These calculated values have been blurred a little, so none is exact.

For reference, the approximate r2SCAN barrier to long-range migration in three dimensions for Mg migration by the interstitial mechanism in Al2O3 (R-3c, corundum, charge +2) is 2.6 eV.
For calcium interstitial migration in garnet Y3Al5O12 (2+ charge state), approximate r2SCAN gives the barrier to long-range migration in three dimensions as about 1.8 eV.
The approximate HSE06 number for the migration energy (Em) parallel to [0 1 0] of antimony interstitial migration in rutile germanium oxide (5+ charge state) is about 2.63 eV.
The migration energy (Em) parallel to [0 0 1] obtained with approximate r2SCAN for helium interstitial migration in polar orthorhombic hafnium dioxide (neutral charge state) is 1.8 eV.
When calcium interstitial migration in zinc blende ZnS (2+ charge state) is treated with approximate r2SCAN, the barrier to long-range migration in three dimensions is about 0.6 eV.
Estimated migration energy (Em) parallel to [0 0 1] for nickel interstitial migration in orthorhombic disilicon dinitride oxide (neutral charge state) (approximate r2SCAN): about 0.90 eV.
For the energy barrier for migration within the (0 0 1) plane of fluorine interstitial migration in 4H-carborundum (1- charge state), approximate HSE06 yields about 2.79 eV.
At the approximate r2SCAN level, the barrier to long-range migration in three dimensions for tantalum-vacancy-assisted migration of tantalum-site tungsten in bcc tantalum metal is 1.83 eV.
The approximate r2SCAN prediction for the barrier to long-range migration in three dimensions of potassium interstitial migration in anatase titania (1+ charge state) is 0.50 eV.
The barrier to long-range migration in three dimensions that approximate HSE06 assigns to phosphorus interstitial migration in anatase titania (5+ charge state) is about 2.6 eV.
Approximate r2SCAN puts the barrier to long-range migration in three dimensions for tantalum interstitial migration in bixbyite scandium(III) oxide (5+ charge state) (remark: r2SCAN's barrier changed by -0.33 eV from the smaller supercell to the larger, so it may not be converged in the cell's size) at 3.19 eV.
The short answer is that the approximate r2SCAN barrier to long-range migration in three dimensions for Nb migration by the vacancy mechanism in Co (P63/mmc, hcp, on Co's site, paired with a vacancy of Co) is 0.9 eV.
For Ag migration by the interstitial mechanism in Si3N4 (P63/m, β-phase, charge 0, unpaired electrons: 1), we find the approximate HSE06 migration energy (Em) parallel to [0 0 1] to be about 0.1 eV.
[approximate r2SCAN] The barrier to long-range migration in three dimensions for silver interstitial migration in gallium(III) phosphide (1+ charge state) is about 0.27 eV.
When helium interstitial migration in hexagonal lanthanum(III) oxide (neutral charge state) (remark: The lowest form's or the saddle's largest moves, in the smaller cell and then in HSE06, add up to over 0.8 Å, so HSE06's value is less sure) is treated with approximate r2SCAN, the energy barrier for migration within the (0 0 1) plane is 1.21 eV.
In approximate HSE06, the migration energy (Em) parallel to [0 0 1] associated with molybdenum interstitial migration in rutile germanium oxide (2+ charge state, unpaired electrons: 2) is about 2.14 eV.
Density functional theory with approximate HSE06 puts the barrier to long-range migration in three dimensions for cobalt interstitial migration in bixbyite scandium(III) oxide (1+ charge state, unpaired electrons: 2) at about 1.3 eV.
